a-Si20.1Al9.9Sr9.5O52.7N7.9 was studied in ML-HSE06 (remark: a learned potential made the glass), where its estimated electronic band gap taking tail states into account equals 4.60 eV.

Al and Ti on each other's sites in Mn2TiAl (P21) (charge: 0) was studied in ML-r²SCAN, where its formation energy of a close antisite pair equals 0.24 eV.

Within ML-r2SCAN+rVV10, monolayer arsenene/Zr(0001) is found to have an unrelaxed W_sep of 4.05 J m⁻².

Within ML-r²SCAN, amorphous SiO2/HfO2 with an oxide layer of 50% P and 50% Yb, at 3.6×10¹⁴ cations/cm² (remark: a learned potential made the glass; this method failed a lab check; the HfO2 is largely crystalline) is found to have a ΔVt of -0.230 V.

Within ML-r2SCAN+U, YOF (#190) is found to have a valence-band hole effective mass of 3.20 m₀.

Within ML-r2SCAN+rVV10, monolayer ZrNCl on Ti(0001) is found to have an unrelaxed W_sep of 1.57 J m⁻².

Within ML-r²SCAN, a (110)-oriented surface of Co2TiSn (#225) is found to have a vacuum work function of 4.39 eV.

Within ML-r²SCAN, a-Ta10.8Nb9.4W4.8Zr3.4O71.6 (remark: a learned potential made the glass) is found to have an ε(0) of 17.8.

A (10-1)-oriented surface of Rb2CaSiP2O9 (#52) was studied in ML-r²SCAN, where its specific surface energy equals 0.56 J m⁻².

Within ML-r2SCAN+rVV10, amorphous As7Se88Nb5 (remark: a learned potential made the glass) is found to have a formation energy per atom (E_form) of 0.00 eV/atom.

the B-ended VB2(0001) (aluminium diboride structure)–Pd(001) interface was studied in ML-r2SCAN+rVV10 (remark: this method failed a lab check), where its interfacial work of separation equals 4.21 J m⁻².

Mg and Ni on each other's sites in MgNi7O12 (#204) (charge: 0) was studied in ML-r2SCAN+U, where its formation energy of a close antisite pair equals 0.44 eV.